* tetragonal Ti₃Fe₄Si₆Mo₃ (I4/mmm): ML-r²SCAN ΔHf -0.51 eV per atom
* monoclinic Li₄CrTaO₆ (C2): ML-HSE estimated band-gap energy 4.88 eV